Neural-network predictions for possibly hypothetical materials (not simulated directly).

With ML-DFT (r2SCAN), we obtain for NiIr2Sn4 (R-3m) an intensity reflection coefficient at 550 nm of 48 %. Calculations on ZrNb3Mn8 (R3m) with ML-DFT (r2SCAN) yield an intensity reflection coefficient at 550 nm of 56 %.